# Learned estimates of DFT results (not calculations)

ML-r2SCAN+rVV10 predicts that Mg3Be4Te7 [P21] has a bulk modulus B_0 of 48.5 GPa. ML-HSE06 gives AgNp(SO4)2 [P-1, No. 2] an estimated band gap E_g of 4.00 eV. ML-r2SCAN+rVV10 with HSE06 band edges predicts that tetragonal tin monoxide (001) with a cubic strontium fluoride (110) overlayer has a valence band offset (SrF2 relative to SnO) of -4.48 eV. ML-r2SCAN predicts that Y2Zn11In4Ga2Sn4 [P1, No. 1] has an enthalpy of formation of -0.12 eV atom⁻¹. ML-r2SCAN+rVV10 gives a (010)-oriented C6H12N2O6V2Zn2 surface [P21/c, No. 14] a surface formation energy of 0.36 J/m². an ML model of a dielectric-dependent hybrid + SOC gives the β-In0.25Al0.75GaO3/β-AlGaO3 heterojunction (substrate: β-Ga2O3(010)) (remark: this method failed a lab check) a conduction band offset (β-AlGaO3 relative to β-Al0.75In0.25GaO3) of 0.57 eV. ML-r2SCAN gives a (001)-oriented La2Pt3Ge4 surface [Cmce, No. 64] a surface formation energy of 1.07 J/m². ML-HSE06 + SOC gives the In0.1875Al0.125Ga0.6875As0.875Sb0.125/GaP0.125As0.875 heterojunction (substrate: GaAs(001)) (remark: this method failed a lab check) a conduction band offset (GaAs0.875P0.125 relative to In0.1875Al0.125Ga0.6875As0.875Sb0.125) of 0.12 eV. ML-HSE06 + SOC predicts that the indium arsenide/Al0.625Ga0.375As0.6875Sb0.3125 heterojunction (substrate: InAs(001)) (remark: this method failed a lab check) has a conduction band offset (Al0.625Ga0.375As0.6875Sb0.3125 relative to InAs) of 0.96 eV. ML-DD-RSH-CAM predicts that Li on Hg's site in Hg2P2O7·2H2O [P-1] (remark: further charges may be stable) has an acceptor level (0/-) above E_v of 2.16 eV. ML-r2SCAN with HSE06 band edges predicts that the ScZn12/gallium antimonide (001) interface (remark: this method failed a lab check) has a φ_Bn of 0.27 eV. ML-r2SCAN gives a (001)-oriented Mg3Pd13 surface [Amm2, No. 38] a surface formation energy of 1.54 J/m². ML-r2SCAN+rVV10 gives Zn4MnS5 [P3m1, No. 156] a rigidity modulus of 29.8 GPa. ML-r2SCAN gives the α-FeSi2/boron arsenide (110) interface an interfacial energy of 1.83 J/m². ML-HSE06 predicts that Nb2TlInSb2 [P-6m2, No. 187] has an estimated band gap E_g of 0.00 eV. ML-r2SCAN+rVV10 with HSE06 band edges predicts that hexagonal molybdenum disulfide (0001) covered by hexagonal Ti3Se4(10-10) (remark: this method failed a lab check) has a φ_Bn of 0.46 eV. ML-r2SCAN gives crystalline MoZn on top of zirconia (remark: a learned potential made the glass) a work of separation with slabs frozen at the interface geometry of 1.98 J/m². ML-r2SCAN+rVV10 gives pentatitanium trisilicide (10−10) (Mn5Si3 structure) with an iridium(001) overlayer (remark: this method failed a lab check) a W_sep of 5.86 J/m². ML-r2SCAN+rVV10 gives Zn0.45In0.38Hf0.17O1.36 glass (remark: a learned potential made the glass) a density (d) of 6.95 g/cm3. ML-HSE06 + SOC gives GaAs0.6875Sb0.3125/GaAs0.625P0.375 on GaAs(001) (remark: this method failed a lab check) a valence band offset (GaAs0.6875Sb0.3125 relative to GaAs0.625P0.375) of 0.58 eV. ML-r2SCAN+rVV10 gives a (105)-oriented BiIn4Te3 surface [I4/mmm, No. 139] a surface formation energy of 0.47 J/m². ML-r2SCAN gives Rh with Hg in solid solution (650 K) a segregation free energy at grain boundaries (ΔF_seg) of -0.70 eV. ML-r2SCAN predicts that Si0.57Al0.34Sr0.09O1.74 glass (remark: a learned potential made the glass) has a static dielectric constant of 5.75. ML-r2SCAN gives SiGe3Bi4O12 [C2/c, No. 15] a bulk modulus B_0 of 47.4 GPa.